Machine-learning estimates (not simulated directly)

ML-r2SCAN meta-GGA gives the (110) surface of RbBiO2 in C2/c (from the bulk band edges) an EA of 1.10 eV.
ML-r²SCAN+rVV10 predicts that the (111) surface plane of In<sub>3</sub>Ge<sub>2</sub>BiO<sub>8</sub> in Pm-3m (from the bulk band edges) has an EA of 3.75 eV.
ML-r2SCAN meta-GGA gives the (0001) surface plane of V<sub>2</sub>Mg<sub>2</sub>SrO<sub>8</sub> in R-3 (from the bulk band edges) an EA of 1.90 eV.
ML-HSE06 hybrid DFT predicts that the (010) surface plane of TaRhO<sub>4</sub> in P2/c (from the bulk band edges) has an EA of 4.18 eV.